Learned estimates of DFT results (not simulated directly).

We ran ML-r²SCAN on a dilute Zn solute in Au (Fm-3m) and found that its ΔH_sol (elemental solute reference) is -0.53 eV.
We ran ML-r²SCAN+rVV10 on Pm-3m YbIn(111) on Cmc21 BaMgF4(010) (remark: this method failed a lab check) and found that its ideal work of separation is 0.76 J/m2.
When a (211)-oriented surface of KPt₄Ga₂ (P4₂/mnm) is calculated with ML-r²SCAN+rVV10, the specific surface energy is 1.24 J/m2.
We ran ML-r²SCAN+rVV10 on a film of Ag(111) on NaF(001) (rock salt type) (remark: this method failed a lab check) and found that its ideal work of separation is 0.36 J/m2.
When Li₄PtHfO₆ (C2) is calculated with ML-r²SCAN, the valence-band hole effective mass is 3.3 m_0.
When Ba₂Ga(OH)₇ (C2/c) is calculated with ML-r²SCAN, the bulk modulus B0 is 44.0 GPa.
When the point defect Hᵢ in silver indium oxide (R3̄m) is calculated with ML-HSE (remark: further charges may be stable), the ε(+1/0) − Ev is 1.56 eV.
When the point defect Na(Sr) in Sr₂ScGaS₅ (Cmc2₁) is calculated with ML-r²SCAN with HSE06 band edges (remark: further charges may be stable), the ε(+1/0) − Ev is 0.34 eV.
We ran ML-HSE06 + spin-orbit coupling on the junction between In₀.₄₃₇₅Ga₀.₅₆₂₅As and In₀.₁₂₅Al₀.₈₇₅P₀.₅₆₂₅Sb₀.₄₃₇₅ (substrate: AlP(110)) (remark: this method failed a lab check) and found that its Ev(In₀.₄₃₇₅Ga₀.₅₆₂₅As) - Ev(In₀.₁₂₅Al₀.₈₇₅P₀.₅₆₂₅Sb₀.₄₃₇₅) is 0.12 eV.
When paired Ir-on-Sn and Sn-on-Ir antisites in YIr₂Sn₂ (Pm) (charge: 0) is calculated with ML-r²SCAN, the ΔE for site exchange of a nearby atom pair is 2.27 eV.
When a film of Pm3̄m Ca₃BiN(100) on P3̄m1 SrMg₂Bi₂(101̄1) is calculated with ML-r²SCAN+rVV10 with HSE06 band edges, the Ev(Ca₃BiN) - Ev(SrMg₂Bi₂) is 0.32 eV.
We ran ML-r²SCAN on EuTiCu₃Si (Imm2) and found that its plasma frequency is 2.27 eV.